AlIr2O2Se2 in Fd-3m by ML-r2SCAN -> reflection dip wavelength λ_dip 558 nm
GeTi5 in Cmmm by ML-r2SCAN -> reflection dip wavelength λ_dip 491 nm
CuIn2S2 in P2_1/m by ML-r2SCAN+rVV10 -> reflection dip wavelength λ_dip 609 nm
Al3Ca4MgN6 in Pnma by ML-r2SCAN -> reflection dip wavelength λ_dip 626 nm
LiNb2S4 in Fd-3m by ML-r2SCAN -> reflection dip wavelength λ_dip 529 nm
Cu2GeSe4 in P-42m by ML-r2SCAN -> reflection dip wavelength λ_dip 572 nm
Mn4Pt3Ti in R-3m by ML-r2SCAN -> reflection dip wavelength λ_dip 487 nm
CoMn2Si in F-43m by ML-r2SCAN -> reflection dip wavelength λ_dip 530 nm
ordered La2Ta2Si0.5Ge0.5AsIr2 in P-6m2 by ML-r2SCAN -> reflection dip wavelength λ_dip 549 nm
CuGa3Ti2 in P4_2/mbc by ML-r2SCAN -> reflection dip wavelength λ_dip 461 nm
NiS5TiY in Pnnm by ML-r2SCAN+rVV10 -> reflection dip wavelength λ_dip 451 nm
Ga2NbHo in I-4 by ML-r2SCAN -> reflection dip wavelength λ_dip 517 nm
Au12CrCu2Mg2Pt in Pmm2 by ML-r2SCAN -> reflection dip wavelength λ_dip 449 nm
Ag14Cl3OF6 in P4mm by ML-r2SCAN -> reflection dip wavelength λ_dip 537 nm
Ga4LaSc2 in I4/mmm by ML-r2SCAN -> reflection dip wavelength λ_dip 564 nm
Pd40Sb12Si8Tm15 in Fm-3m by ML-r2SCAN -> reflection dip wavelength λ_dip 510 nm
As3Ga2GePd6Sr3 in P2_1/c by ML-r2SCAN -> reflection dip wavelength λ_dip 428 nm
Cr2O3F in Imma by ML-r2SCAN+U -> reflection dip wavelength λ_dip 608 nm
RhIrGe2 in Pmn21 by ML-r2SCAN -> reflection dip wavelength λ_dip 632 nm
Hf3PtGa3Ge2 in P-62m by ML-r2SCAN -> reflection dip wavelength λ_dip 497 nm
Cu2Ge2MgSr in P-3m1 by ML-r2SCAN -> reflection dip wavelength λ_dip 598 nm
CaGe2Ni2Zn in P-3m1 by ML-r2SCAN -> reflection dip wavelength λ_dip 423 nm
Zr4CuN2Te in P-6m2 by ML-r2SCAN -> reflection dip wavelength λ_dip 512 nm
Au2Sc4SiZn in R-3m by ML-r2SCAN -> reflection dip wavelength λ_dip 541 nm